ML estimates for real and hypothetical materials (not simulated directly).

We ran ML-r²SCAN+rVV10 on tetragonal Sc5 Te2 (I4/mmm) and found that its ρ is 4.82 g/cm³.
When Sr4V6Sn8PtAu (I-4m2) is calculated with ML-r²SCAN, the λ at the reflectance dip is 529 nm.
We ran ML-r²SCAN on hexagonal Al3 Ga2 Sc3 Zn1 (P-62m) and found that its ρ is 4.41 g/cm³.
When tetragonal Ag2 Se4 Si1 Zn1 (I-42m) is calculated with ML-r²SCAN+rVV10, the incompressibility K is 60 GPa.